rhombohedral Rb2Li3In2CuBr8 (R3) was studied in ML-r2SCAN+rVV10, where its average electron effective mass equals 0.88 m₀.
Within an ML model of a dielectric-dependent hybrid+SOC, the interface of BaGe0.5Sn0.5O3 with KNbO3, (001) orientation, at the in-plane lattice constant of Ba0.5Sr0.5TiO3 (remark: this method failed a lab check) is found to have a CBO (KNbO3 relative to BaSn0.5Ge0.5O3) of 0.96 eV.
tetragonal V4ZnGa3 (P-4m2) was studied in ML-r²SCAN, where its average linear thermal expansivity at T = 300 K equals 11.9 ppm/°C.
rhombohedral Li2Ta4O11 (R-3c) was studied in ML-r2SCANh, where its heat of formation equals -3.02 eV per atom.
Within ML-r2SCAN+rVV10, the (101) surface of CaGeBr4ClF (P-1) is found to have a surface energy γ of 0.13 J m-2.
monoclinic C14H14O2 (P21) was studied in ML-r2SCAN+rVV10, where its average electron effective mass equals 4.9 m₀.
A (010) slab of triclinic Nb3W2Mo2 (P-1) was studied in ML-r²SCAN, where its electron work function equals 4.56 eV.
Within ML-r²SCAN, tetragonal BaAg2O (P4/mmm) is found to have a shear modulus of elasticity of 21.3 GPa.